Compound & Space group & Theory & Estimated band gap with SOC [eV] \\
\hline
PtIrGe2 & Pmc21 & ML-r²SCAN & 0.00 \\
hexagonal La3UO6Cl3 & P6_3/m & ML-HSE06 & 2.98 \\
monoclinic YAl5 & P2_1/m & ML-GW (G0W0@r²SCAN) & 0.37 \\
C9H12WNO4 & P21 & ML-HSE06 & 2.40 \\
orthorhombic SnZr2Rh2CoAl3 & Amm2 & ML-r²SCAN & 0.00 \\
RaBiO3 & I4/m & ML-HSE06 & 0.35 \\
tetragonal Ni2CuB2 & P4/mbm & ML-r²SCAN & 0.00 \\
monoclinic K2ThSnTe4 & P2/m & ML-HSE06 & 1.25 \\
rhombohedral K2SrSnS4 & R3c & ML-r²SCAN & 2.89 \\
triclinic ordered Ca0.5Sr1.5InO3Cl & P-1 & ML-r²SCAN & 2.97 \\
monoclinic Ba6Pt2AuO & P2_1/c & ML-r²SCAN & 0.00 \\
tetragonal Sr2Mo2SbAsOF2 & I4mm & ML-HSE06 & 0.06 \\